Machine-learning estimates:

Calculations on In3Au3As2 (space group R-3m) with ML-r²SCAN+rVV10 (remark: without LO-TO splitting) yield a highest phonon wavenumber at q = 0 (without LO–TO splitting) of 186 cm⁻¹.
With ML-r²SCAN+rVV10, we obtain for monoclinic ZrP₂S₆ (space group C2/m) (remark: without LO-TO splitting) a highest phonon wavenumber at q = 0 (without LO–TO splitting) of 598 cm⁻¹.
With ML-DFT-HSE06, we obtain for rhombohedral AcBO₃ (space group R3̄c) (remark: without LO-TO splitting) a highest phonon wavenumber at q = 0 (without LO–TO splitting) of 1268 cm⁻¹.
Calculations on monoclinic Zn₂Si₅N₈ (space group Cc) with ML-DFT-r2SCAN (remark: without LO-TO splitting) yield a highest phonon wavenumber at q = 0 (without LO–TO splitting) of 1081 cm⁻¹.
With ML-DFT-r2SCAN, we obtain for tetragonal Hf₂Ni₂AlSb (space group I4̄2d) (remark: without LO-TO splitting) a highest phonon wavenumber at q = 0 (without LO–TO splitting) of 327 cm⁻¹.
Calculations on Hf5Ga2C3 (space group R-3m) with ML-DFT-r2SCAN (remark: without LO-TO splitting) yield a highest phonon wavenumber at q = 0 (without LO–TO splitting) of 622 cm⁻¹.
Calculations on tetragonal Zn₂SnSe₄ (space group I4̄2m) with ML-DFT-r2SCAN (remark: without LO-TO splitting) yield a highest phonon wavenumber at q = 0 (without LO–TO splitting) of 236 cm⁻¹.
With ML-DFT-r2SCAN, we obtain for monoclinic Zn₂MoO₄(TeO₃) (space group P2₁) (remark: without LO-TO splitting) a highest phonon wavenumber at q = 0 (without LO–TO splitting) of 954 cm⁻¹.
Calculations on monoclinic RuP₃S₉ (space group P2₁/c) with ML-DFT-r2SCAN (remark: without LO-TO splitting) yield a highest phonon wavenumber at q = 0 (without LO–TO splitting) of 639 cm⁻¹.
Calculations on tetragonal La₄Mn₃CrC₄ (space group P4/nmm) with ML-DFT-r2SCAN (remark: without LO-TO splitting) yield a highest phonon wavenumber at q = 0 (without LO–TO splitting) of 614 cm⁻¹.
With ML-r²SCAN+rVV10, we obtain for NiS (space group C2/m) (remark: without LO-TO splitting) a highest phonon wavenumber at q = 0 (without LO–TO splitting) of 373 cm⁻¹.
Calculations on rhombohedral Ba₆TiAs₇Rh₃ (space group R3̄m) with ML-DFT-r2SCAN (remark: without LO-TO splitting) yield a highest phonon wavenumber at q = 0 (without LO–TO splitting) of 273 cm⁻¹.